Surrogate-model predictions

Within ML-predicted r2SCAN+rVV10, I4/m Ti5Se4(100) on F-43m BeS(110) (remark: this method failed a lab check: work of separation) is found to have a separation work of 0.84 J m⁻².
Cmcm Hf3AlN(010) on Pm-3m HoTl(111) was studied in ML-predicted r2SCAN+rVV10, where its separation work equals 3 J m⁻².
TaNi2(110)/LaB6(111) was studied in ML-predicted r2SCAN+rVV10, where its separation work equals 3.01 J m⁻².
Within ML-predicted r2SCAN+rVV10, Pm-3n Nb3Au(100) on Pm-3m HfRu(110) is found to have a separation work of 4.15 J m⁻².
Within ML-predicted r2SCAN+rVV10, TaC(100)/Sr2Nb5O9(001) is found to have a separation work of 1.26 J m⁻².
PtSn(10-10)/BaSrTi2O6(110) [perovskite (100)] was studied in ML-predicted r2SCAN+rVV10 (remark: this method failed a lab check: work of separation), where its separation work equals 0.97 J m⁻².
Within ML-predicted r2SCAN+rVV10, MoSi2(101)/hexagonal BN(0001) (remark: this method failed a lab check: work of separation) is found to have a separation work of 0.42 J m⁻².
Nb5N6(0001)/YbIn(110) was studied in ML-predicted r2SCAN+rVV10, where its separation work equals 2.08 J m⁻².
Within ML-predicted r2SCAN+rVV10, YP(100)/LiTl(110) is found to have a separation work of 0.85 J m⁻².
Ba2BiSbO6(11-20)/ZnTe(110) was studied in ML-predicted r2SCAN+rVV10, where its separation work equals 0.62 J m⁻².
PtSe2(0001)/Na3OCl(100) was studied in ML-predicted r2SCAN+rVV10 (remark: this method failed a lab check: work of separation), where its separation work equals 0.49 J m⁻².
Within ML-predicted r2SCAN+rVV10, Im-3m Li(110) on I4/mcm CoSn2(110) is found to have a separation work of 1.82 J m⁻².